crystal & method & remark & n-type Schottky barrier height [eV] \\
\hline
Li3P (0001) [P63/mmc] covered by RuO2 (110) [P42/mnm] & ML-r²SCAN+rVV10 with HSE06 band edges & this method failed a lab check & 0.8 \\
Mg2SiO4 (010) [Pnma] covered by AuZn (100) [Pm-3m] & ML-r²SCAN+rVV10 with HSE06 band edges & this method failed a lab check & 2.5 \\
InSb (100) [F-43m] covered by Cu (111) [Fm-3m] & ML-r²SCAN+rVV10 with HSE06 band edges & this method failed a lab check & 0.0 \\
Ca4Bi2O (001) [I4/mmm] covered by DyH2 (110) [Fm-3m] & ML-r²SCAN+rVV10 with HSE06 band edges & this method failed a lab check; 4f levels left out & 0.3 \\
Y3Al5O12 (110) [Ia-3d] covered by PdCu3 (110) [Pm-3m] & ML-r²SCAN+rVV10 with HSE06 band edges & this method failed a lab check & 2.7 \\
Rb2ZnCl4 (011) [Pnma] covered by NiB (111) [Cmcm] & ML-r²SCAN+rVV10 with HSE06 band edges & this method failed a lab check & 2.8 \\
AlN (0001)A [P63mc] covered by VNi3 (101) [I4/mmm] & ML-r²SCAN+rVV10 with HSE06 band edges & this method failed a lab check & 2.8 \\
Pnma Cr3C2(001) on Pmn21 Cu3PSe4(010) & ML-r²SCAN+rVV10 with HSE06 band edges & this method failed a lab check & 0.5 \\
Fm-3m Rh(111) on Pnma SrSnO3(001) & ML-r²SCAN+rVV10 with HSE06 band edges & this method failed a lab check & 0.5 \\
HfO2 (111) [Fm-3m] covered by Sb2Te (0001) [P-3m1] & ML-r²SCAN+rVV10 with HSE06 band edges & this method failed a lab check & 2.0 \\
RbSmSe2 (11-20) [R-3m] covered by ScNi2 (111) [Fd-3m] & ML-r²SCAN+rVV10 with HSE06 band edges & this method failed a lab check; 4f levels left out & 0.4 \\
Pm-3m BaMoO3(100) on Pnma MgB4(100) & ML-r²SCAN+rVV10 with HSE06 band edges & this method failed a lab check & 1.1 \\